Estimated by a model fitted to DFT

Formula & Functional & Remark & Interfacial work of separation [J/m²] \\
\hline
Ce(001)/NiSi$_{2}$(111) & ML-estimated r2SCAN+rVV10 & this method has passed no lab check, and failed one on pairs that react & 3.21 \\
cubic AgCl(110) grown on hexagonal CaIn$_{2}$P$_{2}$(0001) & ML-estimated r2SCAN+rVV10 & - & 1.17 \\
β-Ta$_{2}$N(11$\bar{2}$$\bar{1}$) grown on orthorhombic CaBr$_{2}$(100) & ML-estimated r2SCAN+rVV10 & this method failed a lab check: work of separation & 0.6 \\
MAX-phase Ti$_{2}$AlN(0001) grown on fcc Ni(110) & ML-estimated r2SCAN+rVV10 & - & 5.7 \\